Surrogate-model predictions

Compound  Method  Remark  Work of separation [J/m²]
P21/m TaSe3(001) on Fd-3m LaPt2(110)  ML-predicted r2SCAN+rVV10  -  1.67
film of CsCl-type TlCl(100) on cubic CeO2(110)  ML-predicted r2SCAN+rVV10  -  0.53
P63/mmc Tc(0001) on Cmcm CaSO4(010)  ML-predicted r2SCAN+rVV10  this method failed a lab check: work of separation  0.5
film of hexagonal Re(0001) on rhombohedral NaHoS2(0001)  ML-predicted r2SCAN+rVV10  this method failed a lab check: work of separation  0.5
P4/mmm CoPt(100) on P213 ZrOS(110)  ML-predicted r2SCAN+rVV10  this method failed a lab check: work of separation  1.78
Fm-3m ThN(100) on Fm-3m NiO(100)  ML-predicted r2SCAN+rVV10  this method failed a lab check: work of separation  1.04
film of hexagonal Cr2AlC(0001) on rhombohedral ZnGeO3(0001)  ML-predicted r2SCAN+rVV10  this method failed a lab check: work of separation  2.42
R-3m PtCoO2(11-20) on I4/mmm Pt2Si(101)  ML-predicted r2SCAN+rVV10  -  2.02
Pnma Pt2Ge3(201) on Cmcm Zr3AlN(021)  ML-predicted r2SCAN+rVV10  -  3.63
I4/mmm Ba2ZrO4(001) on R-3m KBiS2(10-14)  ML-predicted r2SCAN+rVV10  -  0.89
film of trigonal Ti3O(10-10) on tetragonal TiH2(101)  ML-predicted r2SCAN+rVV10  -  2.67
film of cubic RuSi(100) on tetragonal YPO4(110)  ML-predicted r2SCAN+rVV10  -  0.72
W(110)/NbB(111) (CrB type) interface  ML-predicted r2SCAN+rVV10  this method has passed no lab check, and failed one on pairs that react  5.25
film of δ-NbN(100) on tetragonal Cs2HgO2(110)  ML-predicted r2SCAN+rVV10  this method failed a lab check: work of separation  1.19
film of cubic ScB12(111) on B2 HoMg(100)  ML-predicted r2SCAN+rVV10  -  4.33
film of tetragonal BiOF(001) on trigonal CaSb2O6(10-12)  ML-predicted r2SCAN+rVV10  -  0.75
Pm-3m NdCd(111) on P63mc GaN(0001)B  ML-predicted r2SCAN+rVV10  this method failed a lab check: work of separation  3.35
film of fluorite-type PtIn2(110) on B2 YAg(110)  ML-predicted r2SCAN+rVV10  -  2.37
film of WC-type ZrTe(10-10) on cubic ZrB12(100)  ML-predicted r2SCAN+rVV10  -  0.86
film of tetragonal TiAl(110) on cubic ScAl3(100)  ML-predicted r2SCAN+rVV10  -  3.93
film of tetragonal Ir3Si(101) on rhombohedral NiTiO3(10-11)  ML-predicted r2SCAN+rVV10  this method failed a lab check: work of separation  1.9
film of cubic ZrC(100) on orthorhombic NiSi(001)  ML-predicted r2SCAN+rVV10  -  3.04
Cmcm HfGe2(001) on P63/mmc NbSe2(0001)  ML-predicted r2SCAN+rVV10  -  0.93
film of orthorhombic Cr3C2(100) on tetragonal Pd4Se(110)  ML-predicted r2SCAN+rVV10  -  4.19
film of B2 TbMg(110) on orthorhombic NdGaO3(110)  ML-predicted r2SCAN+rVV10  this method failed a lab check: work of separation  2.19
film of B2 ErMg(110) on orthorhombic Zr2Se(100)  ML-predicted r2SCAN+rVV10  -  1.85
F-43m GaP(110) on Cmcm Sr2Ta2O7(010)  ML-predicted r2SCAN+rVV10  -  0.85
film of orthorhombic Cr3C2(001) on hexagonal Hf(0001)  ML-predicted r2SCAN+rVV10  -  4.74
Pm-3m FeNi3(111) on R-3c Al2O3(0001)  ML-predicted r2SCAN+rVV10  this method failed a lab check: work of separation  1.33
film of cubic NaF(100) on rhombohedral CuRhO2(10-14)  ML-predicted r2SCAN+rVV10  -  0.34
film of cubic BaMoO3(110) on hexagonal TaSi2(10-10)  ML-predicted r2SCAN+rVV10  -  2.05
film of bcc Li(111) on hexagonal BaAgSb(0001)  ML-predicted r2SCAN+rVV10  this method failed a lab check: work of separation  0.91